Estimated by a model fitted to DFT

ML-predicted r2SCAN+rVV10 gives cubic PbTiO3(100) covered by tetragonal BaTiO3(100) an ideal work of separation (W_sep) of 2.45 J/m2.